Estimates, from a fitted model

For each compound: ML-estimated melting point T_m [K]; ML-estimated atomic volume Ω [Å³]; ML-estimated Debye temperature [K]; ML-estimated ΔH_f [eV/atom]
cubic ScFeCl₆ (Fm3̄m, No. 225): 740 25.1 230 -1.71
Sm₂₆Sn₉Ir₈: 1500 26.7 196 -0.76
Rb5Hf2F13: 1100 18.09 220 -3.63
K₇Ge₂: 730 44.1 158 -0.16
Cu0.12Ag0.88I: 710 32.8 108 -0.32
ScAg₅: 1200 17.60 251 -0.16
triclinic LaGdSe₃ (P1̄, No. 2): 1800 26.7 228 -2.16
LuIr₁₃: 2600 14.85 364 -0.14
K₃PrBr₆: 910 36.3 145 -2.13
Mn₃In: 1300 15.86 291 -0.04
Mg2N (P4/nmm): 1500 14.32 571 -0.70
Ca0.25Sr0.75F2: 1600 15.43 399 -4.22
PSb: 920 23.9 253 -0.04
Zn₀.₃₃Mn₂.₆₇O₄: 1700 10.69 494 -2.02
Rb₆SCl₄: 930 36.3 165 -1.92
Cs2ReI6: 880 42.0 96.5 -0.88
CsGaBr4: 620 37.4 115 -1.50
Rb₂NaBr₃: 860 35.9 154 -1.97
Ta₃Nb₂₇In₃Mo₅: 2100 17.93 300 -0.07
monoclinic KCuBr₃ (P2₁/c, No. 14): 670 28.3 143 -1.13
EuSnCdSe₄: 1200 28.6 177 -1.06
Rb₂GeCl₆: 730 27.2 166 -1.66
Ag₈PbS₆: 1000 20.6 156 -0.17
Rb₃SbCl₆: 700 33.4 145 -1.72